Formula; Space group; System; Functional; Remark; Result
TaIr3(110)/RbHoS2(0001) junction; -; -; ML-r²SCAN+rVV10; this method failed a lab check; ideal work of separation 0.45 J/m2
Al7GaS12; Pnma; -; ML-r²SCAN; -; incompressibility 53 GPa
NiAl(110) coating on ZnO(11−20); -; -; ML-r²SCAN+rVV10; this method failed a lab check; ideal work of separation 1.58 J/m2
SrDySn2ClF8; #1; -; ML-r²SCAN; 4f levels left out; predicted Eg 4.08 eV
SrHfO3/KNbO3 heterojunction grown on BaSn0.75Ge0.25O3(001); -; -; an ML model of a dielectric-dependent hybrid + SOC; this method failed a lab check; band offset CBM(KNbO3) − CBM(SrHfO3) -3.00 eV
KMnPb2I2Br3; #1; -; ML-r²SCAN+rVV10; -; hole effective mass 1.08 m_e
TiTeO (2L); -; -; ML-r²SCAN+rVV10; this method failed a lab check; W_sep 0.324 J/m2
Y4HfBi8O20; #19; -; ML-G0W0 with spin-orbit coupling; -; predicted Eg 3.45 eV
WB on GaN(0001); -; -; ML-r²SCAN; -; γ_int 2.10 J/m2
Al4CO4; #36; substitutional Cr on the C site; ML-r²SCAN with HSE06 band edges; further charges may be stable; acceptor ionization energy (0/1-) 4.17 eV
Mg8Ru3N8; #8; -; ML-r²SCAN; -; predicted Eg 0.00 eV
Ni2In3(01-11)/rhombohedral GeTe(11-20) junction; -; -; ML-r²SCAN+rVV10; this method failed a lab check; ideal work of separation 1.09 J/m2